CuLuO2 [R-3m] was studied in ML-r2SCAN meta-GGA, where its longitudinal wave velocity equals 4.99 km/s.
Within ML-r²SCAN+rVV10, monoclinic NaAsH2Cl8 [C2/m] is found to have a predicted electronic band gap E_g with SOC included of 2.06 eV.
Within ML-r2SCAN meta-GGA, trigonal Pb3Pd4La2Sb [P3m1] is found to have an interband contribution to ε_2 at 0.5 eV of 72.
monoclinic Bi2Ca3Se [C2/m] was studied in ML-r²SCAN+rVV10, where its interband contribution to ε_2 at 3 eV equals 6.91.
Ca2H3Br [P-3m1] was studied in ML-r²SCAN shifted to the HSE06 gap, where its ideal solar cell efficiency η (thickness L = 0.5 μm, direct absorption) equals 3.2 %.
Within ML-HSE06 hybrid DFT, triclinic Ba10H5ClF2N2OS [P-1] is found to have a predicted electronic band gap E_g with SOC included of 1.52 eV.
orthorhombic Zn2Bi2O5 [Pnma] was studied in ML-r²SCAN shifted to the HSE06 gap, where its E_onset (direct absorption, α = 10/μm) equals 3.93 eV.
CePdP [P312] was studied in ML-r2SCAN meta-GGA, where its imaginary part of the relative permittivity at 633 nm equals 19.3.
Within ML-r2SCAN meta-GGA, UMn [R-3m] is found to have an unscreened plasma energy of the conduction electrons of 3.23 eV.
Within ML-r2SCAN meta-GGA, rhombohedral Au4Mg2LaCa [R-3m] is found to have a ratio of bulk to shear moduli (K/G) of 2.81.
the In0.4375Al0.5625As0.75Sb0.25/Al0.3125In0.6875P interface on a (001) GaAs substrate was studied in ML-HSE06 + SOC, where its predicted band gap E_g of In0.6875Al0.3125P equals 2.13 eV.
CuSc4Mg5 [P4/mmm] was studied in ML-r2SCAN meta-GGA, where its longitudinal wave velocity equals 5.80 km/s.
rhombohedral MoNi3In6Ca2O16 [R-3] was studied in ML-PBEsol+U, where its maximum IR mode intensity equals 3839 km/mol.
Within ML-r2SCAN meta-GGA, monoclinic PuPb2TeO8 [P2_1/c] is found to have a vibrational free energy F_vib at T = 50 K of 57.7 meV per atom.
Within ML-r2SCAN meta-GGA, orthorhombic Pt2Ni6Cu4InAl3O32 [Cmmm] is found to have a longitudinal wave velocity of 7.16 km/s.
Within ML-r2SCAN meta-GGA, monoclinic Zn3OsSr [C2/m] is found to have an interband contribution to ε_2 at 0.5 eV of 33.6.
Within ML-r2SCAN meta-GGA, rhombohedral CaZnHf2O6 [R-3] is found to have a highest LO phonon frequency at Γ of 693 1/cm.
Within ML-r²SCAN shifted to the HSE06 gap, Ca2MnN3 [C2/c] is found to have an E_onset (direct absorption, α = 1/μm) of 1.76 eV.
Y6Ta3Co19Pd2 [Fmm2] was studied in ML-r2SCAN meta-GGA, where its largest atomic magnetic moment equals 1.81 Bohr magnetons.
Within ML-r²SCAN shifted to the HSE06 gap, rhombohedral BiNaF6 [R-3] is found to have a n(0) of 1.485.
hexagonal Mn2Tc [P6_3mc] was studied in ML-DFT (PBEsol), where its saturation magnetization equals 0.023 T.
monoclinic ScZnMg5 [C2/c] was studied in ML-r2SCAN meta-GGA, where its resistivity–mean free path product along the best axis equals 15.0 ×10⁻¹⁶ Ω m².
the Sn (100)–β-silicon nitride-structured Si3N4 (10−10) interface was studied in ML-r²SCAN+rVV10 (remark: this method failed a lab check), where its Young contact angle θ_Y equals 2 degrees.
Within ML-r2SCAN meta-GGA, tetragonal AlAu3Mg4 [I4/mcm] is found to have a density ρ of 8.14 g/cm3.